Machine-learning estimates for materials that may not exist (not calculations)

VB2 on AlGaN2(000-1) by ML-r2SCAN meta-GGA => energy per unit interface area 1.5 J/m^2
SiAsTeS glass (atomic ratio Si:As:Te:S = 12:23:59:6) by ML-HSE06 hybrid DFT (remark: a learned potential made the glass) => predicted band gap Eg excluding band-tail states 1.5 eV